Estimated by a model fitted to DFT

K(110) on top of NiSb₂(010) by surrogate r²SCAN+rVV10 => separation work 1.21 J/m^2
CoSn₂(110) on top of CaTe(100) by surrogate r²SCAN+rVV10 (remark: this method failed a lab check: work of separation) => separation work 0.59 J/m^2
NbRu(101) on top of hexagonal La(0001) by surrogate r²SCAN+rVV10 => separation work 3.09 J/m^2
NiSi₂(111) on top of NbGa₃(001) by surrogate r²SCAN+rVV10 => separation work 2.48 J/m^2
TiO(201) on top of PrOI(001) by surrogate r²SCAN+rVV10 (remark: this method failed a lab check: work of separation) => separation work 0.56 J/m^2
La₂BiO₂(103) on top of HfSe₃(101̄) by surrogate r²SCAN+rVV10 (remark: this method failed a lab check: work of separation) => separation work 0.89 J/m^2
Pb(001) on ZrSi(210) (FeB structure) by surrogate r²SCAN+rVV10 (remark: this method has passed no lab check, and failed one on pairs that react) => ideal work of separation (W_sep) 1.29 J/m^2
NbB(111) on top of RbH(110) by surrogate r²SCAN+rVV10 (remark: this method failed a lab check: work of separation) => separation work 1.09 J/m^2
Li₃Sb(100) on top of BeAl₂O₄(010) by surrogate r²SCAN+rVV10 => separation work 1.67 J/m^2
Hf(0001) on WO₃(010) by surrogate r²SCAN+rVV10 (remark: this method failed a lab check: a work of adhesion's change between two substrates) => ideal work of separation (W_sep) 3.65 J/m^2
R-3m Ti5Al2C3(0001) on I41/amd GdVO4(110) by surrogate r²SCAN+rVV10 (remark: this method failed a lab check: work of separation) => separation work 2.83 J/m^2
Pm-3m HfIr3(111) on P63mc BeO(0001)B by surrogate r²SCAN+rVV10 (remark: this method failed a lab check: work of separation) => separation work 2.13 J/m^2